Neural-network predictions for known or invented materials (not first-principles results)

## α-Al(111)/β-TeO3(11-20) junction, coincidence cell 2
ML-r2SCAN+rVV10 results
remark: this method failed a lab check
separation work: 6.1 J/m²

## hexagonal Nb3Se4(10-10)/rhombohedral KLaO2(0001) junction, coincidence cell 2
ML-r2SCAN+rVV10 results
remark: this method failed a lab check
separation work: 0.7 J/m²

## ilmenite-type CaSnO3(01-12)/tetragonal InPS4(100) junction
ML-r2SCAN+rVV10 results
remark: this method failed a lab check
separation work: 0.5 J/m²

## tetragonal SnO2(101)/monoclinic HfS3(001) junction
ML-r2SCAN+rVV10 results
remark: this method failed a lab check
separation work: 0.4 J/m²